A fitted model's guesses for known or invented materials (not calculations).

Q: What does ML-DFT-HSE06 give for S1 Y2 (space group C2/m)?
A: The estimated VBM–CBM gap is 0.0 eV.

Task: estimate the ML-DFT-HSE06 result for MoF4 (space group I4/mmm).
Answer: estimated VBM–CBM gap 2.2 eV

Q: What does ML-DFT-HSE06 give for O2 Tl2 Zn1 (space group Ibam)?
A: The estimated VBM–CBM gap is 1.7 eV.

Q: What does ML-DFT-HSE06 give for K2 Pd1 Sb2 (space group Cmcm)?
A: The estimated VBM–CBM gap is 1.1 eV.

Q: What does ML-DD-RSH-CAM with spin-orbit coupling give for SbHgSe2 (space group I-42d)?
A: The estimated VBM–CBM gap is 0.5 eV.

Task: estimate the ML-DFT-HSE06 result for C7H14O6 (space group C2).
Answer: estimated VBM–CBM gap 6.8 eV

Q: What does ML-DFT-HSE06 give for NiBiAs (space group Pmn21)?
A: The estimated VBM–CBM gap is 0.0 eV.

Q: What does ML-DFT-HSE06 give for Ge4 Mn1 O6 Sb1 (space group P42/m)?
A: The estimated VBM–CBM gap is 2.1 eV.

Q: What does ML-DFT-HSE06 give for La2WO4Se (space group Pbcm)?
A: The estimated VBM–CBM gap is 1.5 eV.

Task: estimate the ML-DFT-HSE06 result for Br15 Cd1 Ga1 K3 Rb3 Zr1 (space group C2).
Answer: estimated VBM–CBM gap 3.7 eV

Q: What does ML-DD-r2SCANH with spin-orbit coupling give for B1 C4 K1 N4 (space group P-6m2)?
A: The estimated VBM–CBM gap is 10.4 eV.

Q: What does ML-DD-RSH-CAM with spin-orbit coupling give for Na1 O6 Rb1 Ta2 (space group Fm-3m)?
A: The estimated VBM–CBM gap is 4.5 eV.